Calculated results with some random noise added

Q: What does approximate HSE06 give for the In vacancy paired with a single Ga atom replacing In at nearest-neighbour distance in bixbyite In2O3 in Ia-3?
A: The energy lowering upon pairing, Ga_In(0) + v_In(0) → Ga_In–v_In(0) is 0.31 eV.